Estimated by a model fitted to DFT

Calculations on the terbium(0001)/dicobalt boride (110) interface with surrogate r2SCAN+rVV10 yield a separation work of 4.38 J/m².
With surrogate r2SCAN+rVV10, we obtain for the iridium(111)/HfMo₂(110) interface a separation work of 5.89 J/m².
With surrogate r2SCAN+rVV10, we obtain for Pm-3m Ti3InN(100) on I4/mcm Fe2B(101) a separation work of 4.05 J/m².
Calculations on Fm-3m YN(100) on I-42d CaGeN2(001) with surrogate r2SCAN+rVV10 yield a separation work of 0.97 J/m².
With surrogate r2SCAN+rVV10, we obtain for P-31c Ti3O(0001) on P63/mmc LiO(0001) (remark: this method failed a lab check: work of separation) a separation work of 11.94 J/m².
Calculations on the gold(110)/magnesium telluride (101̄0) interface with surrogate r2SCAN+rVV10 (remark: this method failed a lab check: work of separation) yield a separation work of 1.07 J/m².
Calculations on Pm-3m TmTl(111) on Fd-3m Si(111) with surrogate r2SCAN+rVV10 (remark: this method failed a lab check: work of separation) yield a separation work of 2.52 J/m².
With surrogate r2SCAN+rVV10, we obtain for the Zn₃Mo₂O₉(001)/trigonal lanthanum oxide (0001) interface a separation work of 1.28 J/m².